Estimates for ideal, clean interfaces

When YPtSb(110) covered by MgAl2O4(110) is calculated with ML-r2SCAN+rVV10, the work per unit area to separate the interface into two free surfaces is 1.2 J/m^2.
When Pm-3n Nb3Sn(110) on P63/mmc Ti2GaN(10-10) is calculated with ML-r2SCAN+rVV10, the work per unit area to separate the interface into two free surfaces is 2.9 J/m^2.
We ran ML-r2SCAN+rVV10 on F-43m BeS(110) on R-3m Th3N4(0001) and found that its work per unit area to separate the interface into two free surfaces is 1.21 J/m^2.
When R32 Ni3S2(01-12) on P-43m Cu3VSe4(110) is calculated with ML-r2SCAN+rVV10 (remark: this method failed a lab check: work of separation), the work per unit area to separate the interface into two free surfaces is 1.4 J/m^2.
When Rb2Se(111) covered by La4Ti3O12(0001) is calculated with ML-r2SCAN+rVV10, the work per unit area to separate the interface into two free surfaces is 1.02 J/m^2.
We ran ML-r2SCAN+rVV10 on ScNiBi(110) covered by Ni(111) (remark: this method failed a lab check: work of separation) and found that its work per unit area to separate the interface into two free surfaces is 2.99 J/m^2.
When YOF(0001) covered by W(110) is calculated with ML-r2SCAN+rVV10 (remark: this method failed a lab check: a work of adhesion's change between two substrates), the reversible work per unit area to separate the interface into two free surfaces is 0.64 J/m^2.
We ran ML-r2SCAN+rVV10 on BeO(10-10) covered by HfH2(101) (remark: this method failed a lab check: work of separation) and found that its work per unit area to separate the interface into two free surfaces is 0.82 J/m^2.